Estimates, from a fitted model

# ML-estimated mean atomic volume [Å³]; ML-estimated total thermal conductivity [W/(m K)]
Li2SrAs2CoO8, 12.12, 1.91
K2V4Zn4O15, 14.82, 1.78
BAsS4, 21.7, 4.45
LiBH3RuC2I4, 22.0, 1.37
Ba2Nd0.9In0.1IrO6, 15.19, 1.81
TbSe3O5N9H2, 14.60, 1.49
RbPO2N2H4, 11.58, 1.10
K0.1BaNaP3H2.9N3O6 [C2/m], 11.93, 1.50
KRuO2, 14.44, 5.8
Sr3AlCd6Se2F17, 15.60, 1.10
C5Au4Pd4, 14.23, 22.7
GaTeH6C2Cl3, 16.55, 1.15
Ho4OsW8O24, 12.49, 2.84
Ca2SReO6, 13.18, 2.64
OH4N [Pbcm], 8.13, 2.66
EuHO8S2, 11.95, 3.25
SrLi2MnN3, 12.47, 3.34
TbPtSb2, 23.1, 10.9
Zn0.93Mn0.07Te, 28.2, 5.1
Ca4AsPO, 22.3, 1.97
C2Cl5H6NbTe, 17.48, 1.21
CuGaS7Tb3, 20.5, 1.15
Li6Te2Mo6O25, 12.91, 1.55
CsH3Zr3O3, 14.60, 7.4
CrH6Ru2C6Br6O9, 17.08, 1.93
RbIn6H9O14, 10.53, 3.41
KHf2P3Se12, 27.6, 1.21
Rb2ZnCl2Br2 [Cmce], 32.4, 0.63
Dy2AlSeCl6Br7, 31.8, 0.56
Na2SrB4F20N4, 14.13, 1.28
B3Ba3BrO9Pb2, 16.81, 1.15
Li8Sn10Pt7, 17.84, 26.0